Learned estimates of DFT results for known or invented materials.

We ran ML-r2SCAN meta-GGA on TbMoO₄Cl [C2/m] (remark: without LO-TO splitting) and found that its highest phonon wavenumber at q = 0 (without LO–TO splitting) is 970 cm^-1. When LaRuSc₂ [P6̄m2] is calculated with ML-r2SCAN meta-GGA (remark: without LO-TO splitting), the highest phonon wavenumber at q = 0 (without LO–TO splitting) is 220 cm^-1. When Pd₂TiO₆ [C2/m] is calculated with ML-r²SCAN+rVV10 (remark: without LO-TO splitting), the highest phonon wavenumber at q = 0 (without LO–TO splitting) is 669 cm^-1. We ran ML-r²SCAN+U on Co₂Nb₂O₇ [C2/m] (remark: without LO-TO splitting) and found that its highest phonon wavenumber at q = 0 (without LO–TO splitting) is 932 cm^-1.